# A fitted model's guesses for possibly hypothetical materials

We ran ML-r2SCAN+rVV10 with HSE06 band edges on a substitutional Al impurity at the Mg site in tetragonal Ag1 In1 Mg2 Te4 (I-42m, no. 121) (at the defect's most favorable μ limit) (remark: further charges may be stable) and found that its defect formation energy E^f for a mid-gap Fermi level is 0.3 eV. When an Y-site vacancy in monoclinic Al7 N8 Y1 (Cm, no. 8) is calculated with ML-r2SCAN with HSE06 band edges (remark: further charges may be stable), the E(0/-) - E_VBM is 2.1 eV. We ran ML-r2SCAN meta-GGA on triclinic Li1 O6 Pb1 V1 Zr1 (P1, no. 1) and found that its electron effective mass is 3 m₀. When monolayer TiS3 on RhTe2 is calculated with ML-r2SCAN+rVV10, the unrelaxed W_sep is 0.3 J/m^2.